Estimates, from a fitted model

Columns: ML-estimated bandgap [electron volts]; ML-estimated static dielectric constant; ML-estimated energy of formation [eV/atom]; ML-estimated T_m [kelvins]
C8Cs3H4IrN8 is 5.13 4.70 -0.14 614
CuAgHfSe3 is 0.96 22.4 -0.82 1214
Zn0.9S0.85Ga0.1P0.15 is 2.73 9.3 -0.94 1656
Cs2LiBiI2Cl4 (Fm-3m) is 2.64 11.4 -1.55 807
Rb4Gd3Se15 is 1.66 11.1 -1.20 1101
Ag1.96Na0.04Mo2O7 (P-1) is 2.84 14.3 -1.51 935
GaBr3O9 (P63) is 4.84 7.6 -0.34 562
Nd2.25La0.75InGe0.5S7 is 2.21 18.7 -1.80 1493
NaCe2CuSe4 is 1.63 14.3 -1.73 1511
LaCuTe2 (P-3m1) is 0.87 20.1 -1.17 1500
Mn0.74Zn0.26GeN2 is 2.68 11.2 -0.40 1643
La4H2Cd2O9 is 3.87 24.4 -2.70 1617
Cu4Si2BiSe6 is 1.19 15.1 -0.36 1013
Cs2NaV0.8Fe0.2Cl6 is 2.60 6.6 -2.02 849
K3Ga3Sn0.8Ge6.2Se20 is 2.22 10.8 -0.66 915
Mo0.7S0.3O2 is 2.29 10.5 -1.76 798